Machine-learning estimates, not calculations

With ML-r2SCAN+rVV10, we obtain for La$_2$O$_3$ (0001) (P-3m1) covered by Mo$_3$Ga (110) (Pm-3n) (remark: this method failed a lab check: work of separation) a work of separation of 1.9 J/m².
Calculations on Cr (110) (Im-3m) covered by MoSi$_2$ (001) (I4/mmm) with ML-r2SCAN+rVV10 yield a work of separation of 3.8 J/m².